Within ML-HSE06 + SOC, the Al0.875Ga0.125As0.1875Sb0.8125/InAsP (18.75% P) heterojunction on In0.25Al0.75Sb(001) (remark: this method failed a lab check) is found to have a conduction-band edge of InAs0.8125P0.1875 above that of Al0.875Ga0.125As0.1875Sb0.8125 of -1.17 eV.